Predictions of a model fitted to DFT.

compound, space group, method, birefringence at 589 nm
BaSc4O7, C2/c, ML-r2SCAN shifted to the HSE06 gap, 0.042